Estimated by a model fitted to DFT

## Cu₃Au (111) on a Mo-terminated MoB₂ (0001) substrate
surrogate r2SCAN+rVV10 results
remark: this method has passed no lab check, and failed one on pairs that react
W_sep: 3.82 J/m²

## P63/mmc Er(10-10) on P63/mmc Os(10-11)
surrogate r2SCAN+rVV10 results
W_sep: 4.52 J/m²

## AcH₂ (110) deposited on MgSiAs₂ (100)
surrogate r2SCAN+rVV10 results
remark: this method failed a lab check: work of separation
W_sep: 1.84 J/m²

## Pnma MoGe2(101) on Pmn21 Cu2HgSiSe4(110)
surrogate r2SCAN+rVV10 results
remark: this method failed a lab check: work of separation
W_sep: 1.33 J/m²